Approximate values: calculated results with some random noise added.

With exchange and correlation described by approximate HSE06, the binding energy (positive if they attract) (Fermi level at the conduction band's bottom) for the H-vacancy pair (H$_{i}$–V$_{As}$) in GaAs (remark: v_As–H_i(-2) can rearrange into a lower defect; v_As–H_i can rearrange into a lower defect; v_As can rearrange into a lower defect) is 1.3 eV.
System: the Ga-C pair (Ga$_{Al}$–C$_{O}$) in α-Al$_2$O$_3$ (No. 167); functional: approximate HSE06; binding energy (positive if they attract) (between neutral defects): -0.19 eV.
With approximate HSE06, the transition level below conduction band (+3/+2) for the Si-C pair (Si$_{Zr}$–C$_{O}$) in monoclinic ZrO$_2$ (No. 14) is 2.35 eV.
In the approximate r2SCAN description of Ti$_{i}$ diffusion in ZnSe (charge state +2, unpaired electrons: 2) (remark: The search reached its limit of time before it had tried every likely hop, so a lower path is likelier than usual), the migration barrier (in all three dimensions) is about 1.5 eV.
The approximate r2SCAN prediction for the lowest energy found relative to the nearest pair (charge +4, 4.87 Å apart) of the vacancy-W pair (V$_{O}$–W$_{Hf}$) in baddeleyite-type HfO$_2$ is about -0.19 eV.
The approximate PBE0 binding energy (positive if they attract) (Ti_Hf(0) + Y_Hf(-1) → Ti_Hf–Y_Hf(-1)) for the Y-Ti pair (Y$_{Hf}$–Ti$_{Hf}$) in hafnon (HfSiO$_4$) is about 0.06 eV.
The binding energy (positive if they attract) (between neutral defects) that approximate HSE06 assigns to the vacancy-Na pair (V$_{O}$–Na$_{Sn}$) in alpha-SnO (No. 129) is 0.20 eV.
The table lists the approximate HSE06 migration barrier (within the (0 0 1) plane) for diffusion of Al-site Ca via Al vacancies in AlN (charge state -4) (remark: The guest and the vacancy have formal charges of one sign, so they may repel, and be kept together only by the definition) as about 2.42 eV.
This section concerns Zn in place of Ge or Si at the interface of Si on Si0.75Ge0.25(001) (0.83×10¹⁴ per cm²) (remark: the alloy is an ordered stand-in), whose segregation energy (from the interior of Si) in approximate r2SCAN is about -0.2 eV.
With approximate dielectric-dependent hybrid + SOC, the electron barrier from the first layer into the second for the interface of Sr$_x$Pb$_{1-x}$ZrO$_3$ (x = 0.5) with PbZr$_x$Sn$_{1-x}$O$_3$ (x = 0.25) (substrate: BaSnO$_3$(001)) (remark: this method failed a lab check: barrier for electrons) is -1.15 eV.
Approximate HSE06 migration barrier (along [0 0 1]) for Al$_{i}$ diffusion in β-Si$_3$N$_4$ (charge state +3): about 0.10 eV.
In approximate r²SCAN+rVV10 with HSE06 band edges, the hole barrier from the lower sheet into the upper associated with WSe2 on ZrSeS (remark: this method failed a lab check: barrier for holes) is -1.13 eV.
At the approximate HSE06 level, the binding energy (positive if they attract) (between neutral defects) for the Zn-C pair (Zn$_{Ga}$–C$_{N}$) in GaN is 0.5 eV.
With exchange and correlation described by approximate r2SCAN, the free energy of segregation to grain boundaries for Hf solute in hcp Co at 600 K is -0.48 eV.
If you need the migration barrier (within the (1 0 0) plane) for Mn migration by the interstitial mechanism in HfO2 (P21/c, monoclinic, charge +3, unpaired electrons: 4), approximate r2SCAN gives 3.31 eV.
